Machine-learning estimates, not calculations

Q: What does ML-estimated r2SCAN give for diffusion of C-site vanadium via C vacancies in SiC (silicon carbide) in F-43m (3C, q = +2)?
A: The migration barrier is 5.87 eV.

Task: estimate the ML-predicted HSE06 result for the first-neighbour pair formed by one Te atom in place of a host O atom and the La_Hf substitutional defect in baddeleyite-type HfO2.
Answer: binding energy in the neutral charge state 2 eV